formula  space group  theory  frequency of the highest phonon mode [cm⁻¹]
Sr5OS4  I4, tetragonal  ML-r2SCAN+rVV10  359
AlKCs2Cl6  Immm, orthorhombic  ML-r2SCAN+U  418
SiTeS  C2/m, monoclinic  ML-r2SCAN+rVV10  595
TiSeS  P-6m2, hexagonal  ML-r2SCAN  383